Rough figures, taken from calculations and perturbed at random

Calculations on the nearest-neighbour configuration of Ta substituting for Hf and an interstitial H atom in HfZrO4 (Pc) (an ordered alloy) with approximate HSE06 (remark: some electrons of Ta_Hf–H_i(-5) may be the host's own; Ta_Hf–H_i(-5) may not be converged; some electrons of Ta_Hf(-4) may be the host's own) yield a fixed-charge binding energy for Ta_Hf(-4) + H_i(-1) → Ta_Hf–H_i(-5) of 0.24 eV.
Calculations on the complex formed by Si-site vanadium and C-site Cl in 4H-silicon carbide (P63mc) with approximate HSE06 yield a binding energy (positive if they attract) (Fermi level at mid-gap) of 2.08 eV.
Calculations on C on O's site next to Sr on Hf's site in monoclinic HfO2 with approximate HSE06 (remark: the host may rearrange around Sr_Hf(0)) yield a binding energy, neutral complex from neutral partners of 5.12 eV.
Calculations on the 1NN complex of N at a site normally held by O with the V_O defect in low quartz (SiO2) with approximate HSE06 (remark: N_O–v_O(0) has rearranged away from the named sites) yield a fixed-charge binding energy (q = 0) of 1.58 eV.